Estimates, from a fitted model

Columns: ML-estimated melting temperature T_m [K]; ML-estimated enthalpy of formation from the elements [eV/atom]; ML-estimated θ_D [kelvin]
AgBiSb2Se6: 862 -0.23 165
LuAg: 1538 -0.28 214
AlGeTe3: 905 -0.34 185
Sc2Se3 (scandium(III) selenide): 1813 -1.9 297
RbNaMoS4: 854 -1.0 184
I6LiNb: 641 -0.70 120
Ge5MgNa2O12: 1355 -2.1 481
Cs3Y (R-3m, #166): 431 0.09 56.2
HoSe0.0099S0.9801O0.006: 2526 -2.3 266
NbO3: 1620 -2.6 440
CrSe2 (chromium diselenide): 1322 -0.63 252
Ag3P (silver phosphide): 953 0.03 203
EuSi2SnTi: 1504 -0.64 343
Ni17Sr2: 1550 -0.07 369
Rb0.12Cs0.88Cl: 880 -2.3 165
NaSrC9N4: 910 -0.02 331
In3PH6: 420 0.10 195
Be2Ge: 1567 -0.09 707
TiSn2: 1323 -0.34 309
BeTl: 860 0.27 176
Cs3I6Tb: 992 -1.7 98.1
TeCl2 (tellurium dichloride): 481 -0.51 148
TiP0.2B1.77: 2898 -1.0 1002
CsMgF3 (cesium magnesium fluoride): 1124 -3.6 324
AuBrI: 525 -0.13 106
CdLi: 794 -0.28 226
Mo3O7Br4: 627 -1.5 202
H6C8Se2: 414 0.16 186
TeI2 (tellurium diiodide): 544 -0.09 113
In9N8Nd26 (P4/mbm, #127): 1726 -0.9 267
Ba2SeO5: 1517 -2.3 293
Cl6Cs2NaTb: 1085 -2.5 190